{"formula": "YSc₇Rh₁₆", "sg": "P1̄", "xc": "ML-HSE", "estimated band gap [eV]": 0.0}
{"formula": "NdBi₃S₆", "sg": "R3̄m", "xc": "ML-HSE06+D3", "remark": "4f levels left out", "estimated band gap [eV]": 1.8}
{"formula": "Bi3O2S2I", "sg": "R3", "xc": "ML-HSE", "estimated band gap [eV]": 2.0}
{"formula": "Ca₄Bi₂Sb", "sg": "I4̄2d", "xc": "ML-HSE", "estimated band gap [eV]": 0.0}
{"formula": "Hg₁₆Be₁₆OSe₃₁", "sg": "C2", "xc": "ML-HSEsol", "estimated band gap [eV]": 1.6}
{"formula": "Hf₂Bi₂C₂SeO₁₀", "sg": "P1̄", "xc": "ML-HSE", "estimated band gap [eV]": 3.2}
{"formula": "Au₂CuSi", "sg": "Imm2", "xc": "ML-HSE", "estimated band gap [eV]": 0.0}
{"formula": "RhBiSn", "sg": "I4/mmm", "xc": "ML-HSE", "estimated band gap [eV]": 0.0}
{"formula": "YZn4Ge2", "sg": "R-3m", "xc": "ML-HSE", "estimated band gap [eV]": 0.0}
{"formula": "CsAs₂S₄", "sg": "P2₁/m", "xc": "ML-HSE", "estimated band gap [eV]": 1.7}
{"formula": "Cs₂CuCdInS₄", "sg": "Ima2", "xc": "ML-HSE", "estimated band gap [eV]": 2.7}
{"formula": "MoIr₁₄O₂₄", "sg": "P1", "xc": "an ML model of an optimally tuned hybrid with spin-orbit coupling", "estimated band gap [eV]": 1.4}